Compound, Functional, Remark, Static dielectric constant
"a-SiCaOxNy (Si:Ca = 58:42, O:N = 83:17)", ML-DFT (r2SCAN), a learned potential made the glass, 9.0